# A fitted model's guesses for possibly hypothetical materials (not calculations)

With ML-r2SCAN+rVV10, we obtain for amorphous 78SiO2–22Ta2O5 (mol%) (remark: a learned potential made the glass) an energy of formation ΔEf of -2.98 eV atom⁻¹.

Calculations on the (001) surface of HClO3 [P212121] (from the bulk band edges) with ML-HSE06 yield a valence band maximum below the vacuum level of 9.60 eV.

Calculations on a-ZrO2 with a crystalline Pt3Nb metal gate with ML-r2SCAN (remark: a learned potential made the glass; this method failed a lab check) yield an eWF of 4.55 eV.

Calculations on a-Hf0.5Si0.3Al0.2O0.891N0.672 with ML-r2SCAN+rVV10 (remark: a learned potential made the glass) yield an energy of formation ΔEf of -2.51 eV atom⁻¹.

With ML-r2SCAN, we obtain for the (10-11) surface of GdNi4B [P6/mmm] a work function Φ of 3.78 eV.

With ML-r2SCAN with hybrid band edges, we obtain for the a-AlLuO3–3C-SiC interface (remark: a learned potential made the glass; this method failed a lab check) a band offset CBM(AlLuO3) − CBM(3C-SiC) of 2.85 eV.

With ML-r2SCAN, we obtain for the (11-20) surface of Na6CdO4 [P63mc] (from the bulk band edges) a valence band maximum below the vacuum level of 2.99 eV.

Calculations on the (11-20) surface of ZnSnF6 [R-3] (from the bulk band edges) with ML-r2SCAN yield a valence band maximum below the vacuum level of 10.77 eV.

With ML-r2SCAN+rVV10, we obtain for Y4Rh [I4/m] a ΔHf of -0.31 eV atom⁻¹.

With ML-r2SCAN, we obtain for Fe47Zr20Co18Si15 metallic glass (remark: a learned potential made the glass) a volumetric mass density of 7.13 g/cc.

Calculations on O3Rb2Sn2 [R-3m, #166] with ML-r2SCAN (remark: without LO-TO splitting) yield a highest optical phonon frequency at Γ of 675 cm-1.

With ML-r2SCAN with HSE06 band edges, we obtain for the interface between RhBi and Si(110), with Li segregation (remark: this method failed a lab check) an electron barrier height of 0.58 eV.

Calculations on Mg incorporated on the Cu sublattice in AsCuGa2S2 [I-4m2, #119] (defect formation energy minimized over growth conditions) with ML-r2SCAN with HSE06 band edges (remark: further charges may be stable) yield a defect formation energy E^f for a mid-gap Fermi level of 0.24 eV.

Calculations on As3Li3Mg2Zn [I-4m2, #119] (calculated at 300 K) with ML-r2SCAN+rVV10 yield an isotopically pure lattice thermal conductivity of 3.8 W/mK.

Calculations on Ba3Ge3O19Si5 [P-1, #2] with ML-r2SCAN yield a bulk modulus B of 76 GPa.

With ML-r2SCAN, we obtain for Ag9Cr2MnPt3Ta2 [Imm2, #44] a ΔHf of -0.06 eV atom⁻¹.